SnZr2O6 (space group C2/m, monoclinic) was studied in ML-r2SCAN, where its minimum lattice contribution to the thermal conductivity equals 1.53 W m-1 K-1.
Mg3La2(CO3)5F2 (space group C2/m) (at 300 K) was studied in ML-r2SCAN, where its phononic thermal diffusivity equals 1.06 mm²/s.
Within ML-r2SCAN, Y4AlIn (space group F-43m) is found to have an opaque-surface solar absorptance α_sol of 43.3 %.
Within ML-r2SCAN, V_{Fe}^{0} in Fe3Ga (space group Cmcm, orthorhombic) (Fe-rich) is found to have an unrelaxed defect formation energy of 1.32 eV.
Within ML-r2SCAN, La2Mg3Pd2 (space group C2/m) is found to have a reflectivity for light of wavelength 633 nm of 62.6 %.
Within ML-r2SCAN, SrCrCoAs2 (space group I-4m2, tetragonal) is found to have a longitudinal sound velocity vL of 4.19 km s⁻¹.
Within ML-r2SCAN, AgCdTeO6 (space group P-31c) is found to have a reflectivity for light of wavelength 450 nm of 11.7 %.
Within ML-r2SCAN, GdHf11Ge8 (space group R-3m, rhombohedral) is found to have an average interband dielectric loss factor ε″ over the 800–2500 nm band of 29.1.